amorphous Si<sub>0.6</sub>Zr<sub>0.4</sub>O<sub>2</sub>/GaAs was studied in ML-r²SCAN with hybrid band edges (remark: a learned potential made the glass; this method failed a lab check), where its electron barrier equals 2.75 eV.
amorphous AlLuO3 on 4H-SiC was studied in ML-r²SCAN with hybrid band edges (remark: a learned potential made the glass; this method failed a lab check), where its electron barrier equals 0.67 eV.
Within ML-r²SCAN with hybrid band edges, amorphous Al<sub>0.7</sub>Zr<sub>0.3</sub>ON<sub>0.43</sub>/Ge (remark: a learned potential made the glass; this method failed a lab check) is found to have an electron barrier of 2.03 eV.
Within ML-r²SCAN with hybrid band edges, amorphous Nb<sub>0.6</sub>Ti<sub>0.4</sub>O<sub>2.3</sub>/4H-SiC (remark: a learned potential made the glass; this method failed a lab check) is found to have an electron barrier of -0.24 eV.
Within ML-r²SCAN with hybrid band edges, amorphous Ta<sub>2</sub>O<sub>5</sub>/InAlAs<sub>2</sub> (remark: a learned potential made the glass; this method failed a lab check) is found to have an electron barrier of 0.92 eV.
Within ML-r²SCAN with hybrid band edges, amorphous Y<sub>0.8</sub>Ti<sub>0.2</sub>O<sub>1.6</sub>/SiGe<sub>3</sub> (remark: a learned potential made the glass; this method failed a lab check) is found to have an electron barrier of 2.07 eV.
Within ML-r²SCAN with hybrid band edges, amorphous La<sub>0.9</sub>Y<sub>0.1</sub>O<sub>0.91</sub>N<sub>0.39</sub>/4H-SiC (remark: a learned potential made the glass; this method failed a lab check) is found to have an electron barrier of -0.47 eV.
amorphous Y<sub>0.9</sub>Si<sub>0.1</sub>O<sub>1.33</sub>N<sub>0.15</sub>/Ge was studied in ML-r²SCAN with hybrid band edges (remark: a learned potential made the glass; this method failed a lab check), where its electron barrier equals 2.40 eV.
Within ML-r²SCAN with hybrid band edges, amorphous Tm<sub>2</sub>O<sub>3</sub>/Ge (remark: a learned potential made the glass; this method failed a lab check; 4f levels left out) is found to have an electron barrier of 2.61 eV.
amorphous Si0.8Hf0.2O1.71N0.19 on GaN was studied in ML-r²SCAN with hybrid band edges (remark: a learned potential made the glass; this method failed a lab check), where its electron barrier equals 3.43 eV.
amorphous N0.8Nb0.2O2.5 on monolayer WSe2 was studied in ML-r²SCAN with hybrid band edges (remark: a learned potential made the glass; this method failed a lab check), where its electron barrier equals 0.12 eV.
amorphous PScO<sub>4</sub>/SiGe was studied in ML-r²SCAN with hybrid band edges (remark: a learned potential made the glass; this method failed a lab check), where its electron barrier equals 3.12 eV.
amorphous Zr<sub>0.6</sub>Tm<sub>0.4</sub>O<sub>1.8</sub>/3C-SiC was studied in ML-r²SCAN with hybrid band edges (remark: a learned potential made the glass; this method failed a lab check; 4f levels left out), where its electron barrier equals 2.43 eV.
amorphous Hf2Lu2O7 on monolayer MoSe2 was studied in ML-r²SCAN with hybrid band edges (remark: a learned potential made the glass; this method failed a lab check), where its electron barrier equals 2.49 eV.
amorphous Ta<sub>0.6</sub>Ga<sub>0.4</sub>O<sub>2.1</sub>/Ga<sub>2</sub>AsSb was studied in ML-r²SCAN with hybrid band edges (remark: a learned potential made the glass; this method failed a lab check), where its electron barrier equals 1.77 eV.
Within ML-r²SCAN with hybrid band edges, amorphous Ge<sub>2</sub>Y<sub>2</sub>O<sub>5</sub>/GaN (remark: a learned potential made the glass; this method failed a lab check) is found to have an electron barrier of 1.21 eV.
amorphous Ti<sub>0.9</sub>Hf<sub>0.1</sub>O<sub>2</sub>/GaAs was studied in ML-r²SCAN with hybrid band edges (remark: a learned potential made the glass; this method failed a lab check), where its electron barrier equals 0.64 eV.
Within ML-r²SCAN with hybrid band edges, amorphous Zr<sub>0.6</sub>Al<sub>0.4</sub>N<sub>2.1</sub>/GaN (remark: a learned potential made the glass; this method failed a lab check) is found to have an electron barrier of 0.19 eV.
amorphous In<sub>0.9</sub>Si<sub>0.1</sub>O<sub>1.55</sub>/Si was studied in ML-r²SCAN with hybrid band edges (remark: a learned potential made the glass; this method failed a lab check), where its electron barrier equals -1.26 eV.
amorphous Nb<sub>0.6</sub>Hf<sub>0.4</sub>O<sub>1.67</sub>N<sub>0.42</sub>/4H-SiC was studied in ML-r²SCAN with hybrid band edges (remark: a learned potential made the glass; this method failed a lab check), where its electron barrier equals -0.58 eV.
Within ML-r²SCAN with hybrid band edges, amorphous SiZnO<sub>3</sub>/4H-SiC (remark: a learned potential made the glass; this method failed a lab check) is found to have an electron barrier of 0.48 eV.
Within ML-r²SCAN with hybrid band edges, amorphous Mg<sub>0.9</sub>Sc<sub>0.1</sub>O<sub>1.05</sub>/4H-SiC (remark: a learned potential made the glass; this method failed a lab check) is found to have an electron barrier of -0.09 eV.
amorphous Mg<sub>0.6</sub>Zr<sub>0.4</sub>O<sub>1.4</sub>/GaAs was studied in ML-r²SCAN with hybrid band edges (remark: a learned potential made the glass; this method failed a lab check), where its electron barrier equals 1.91 eV.
amorphous Pr0.6Zr0.4O1.03N0.44 on GaP was studied in ML-r²SCAN with hybrid band edges (remark: a learned potential made the glass; this method failed a lab check; 4f levels left out), where its electron barrier equals 0.75 eV.
Within ML-r²SCAN with hybrid band edges, amorphous Al0.6Zr0.4O1.7 on InAs (remark: a learned potential made the glass; this method failed a lab check) is found to have an electron barrier of 3.41 eV.
Within ML-r²SCAN with hybrid band edges, amorphous Ti<sub>0.9</sub>Al<sub>0.1</sub>O<sub>1.9</sub>/4H-SiC (remark: a learned potential made the glass; this method failed a lab check) is found to have an electron barrier of -0.39 eV.
amorphous Sc<sub>0.7</sub>N<sub>0.3</sub>O<sub>1.8</sub>/4H-SiC was studied in ML-r²SCAN with hybrid band edges (remark: a learned potential made the glass; this method failed a lab check), where its electron barrier equals 0.49 eV.
Within ML-r²SCAN with hybrid band edges, amorphous Ti<sub>0.9</sub>Sc<sub>0.1</sub>O<sub>1.95</sub>/4H-SiC (remark: a learned potential made the glass; this method failed a lab check) is found to have an electron barrier of -0.40 eV.
amorphous Al<sub>0.8</sub>Ga<sub>0.2</sub>O<sub>1.5</sub>/ML MoSe<sub>2</sub> was studied in ML-r²SCAN with hybrid band edges (remark: a learned potential made the glass; this method failed a lab check), where its electron barrier equals 1.14 eV.
amorphous HoPO4 on 4H-SiC was studied in ML-r²SCAN with hybrid band edges (remark: a learned potential made the glass; this method failed a lab check; 4f levels left out), where its electron barrier equals 2.69 eV.
amorphous Y<sub>0.9</sub>Ca<sub>0.1</sub>O<sub>1.45</sub>/Si<sub>3</sub>Ge was studied in ML-r²SCAN with hybrid band edges (remark: a learned potential made the glass; this method failed a lab check), where its electron barrier equals 1.78 eV.
amorphous Al<sub>0.5</sub>P<sub>0.5</sub>O<sub>1.22</sub>N<sub>0.52</sub>/4H-SiC was studied in ML-r²SCAN with hybrid band edges (remark: a learned potential made the glass; this method failed a lab check), where its electron barrier equals 2.28 eV.